Approximate values from a learned model for real and hypothetical materials.

HgIn4P4S [P-421m] by ML-r2SCAN+rVV10 => predicted band gap 0.73 eV
V₂FeRuAs₂ [Pm] by ML-DFT (r2SCAN) => shear modulus 79 GPa
Sr₃CaO₄ [Pm3̄m] by ML-hybrid DFT (HSE06) => electronic permittivity 3.37
Cs₂UI₆ [Fm3̄m] by ML-r2SCAN+U+rVV10 => mean electron effective mass 7.6 electron masses
BiIn₃S₄ [Cc], hydrogen interstitial by an ML model of the study of a defect (r2SCAN+rVV10, against HSE06's band edges) (remark: further charges may be stable) => defect's formation energy in mid-gap, under the growth that favours it 0.49 eV
As2O5 [P4] by ML-DFT (r2SCAN) => bulk modulus 97 GPa
Ga₃AlN₄ [Pm], magnesium-on-gallium substitution by ML-r2SCAN with HSE06 band edges (remark: further charges may be stable) => transition level above valence band (0/-1) 0.49 eV
RbHgScF₆ [P312] by ML-DFT (r2SCAN) => mean electron effective mass 0.97 electron masses
Tm₀.₉Be₀.₁O₁.₂₄N₀.₁₄ gate dielectric on GaN by ML-r2SCAN with hybrid band edges (remark: a learned potential made the glass; this method failed a lab check; 4f levels left out) => electron barrier 1.40 eV
WNi₄–CdS (0001) interface by ML-r2SCAN with HSE06 band edges (remark: this method failed a lab check) => electron barrier 0.11 eV
Sc6In3CuC8 [I4] by ML-DFT (r2SCAN) => shear modulus 74 GPa
Sr₃InO [C2/c] by ML-r2SCAN+rVV10 => predicted band gap 0.00 eV